Compound	Symmetry	Case	Theory	Result
monoclinic Ba4Y2N	P21/c	-	ML-r2SCAN+rVV10	plasma frequency 1.15 eV
orthorhombic HfNF	Pmmn	-	ML-r2SCAN+rVV10	electron effective mass 0.63 m_0
trigonal TiGeAlAsO8	P31	neutral Va_O center, O-rich growth conditions	ML-HSE06	formation energy 2.55 eV
triclinic K5Rb10Tl3Se12	P-1	-	ML-r2SCAN+rVV10	compression modulus 17.0 GPa
monoclinic C10H10Br4	P21/c	-	ML-r2SCAN+rVV10	m_h* 4.2 m_0
Cmcm InPO4(011) on Pnma SrZnO2(001)	-	-	ML-r2SCAN+rVV10 with HSE06 band edges	band offset VBM(InPO4) − VBM(SrZnO2) -1.05 eV
hexagonal BeCN2 (11-20) surface	P63cm	-	ML-r²SCAN	E_vac − E_VBM 6.03 eV
hexagonal Nb4CrB24W7	P6/mmm	-	ML-PBEsol	shear modulus μ 236 GPa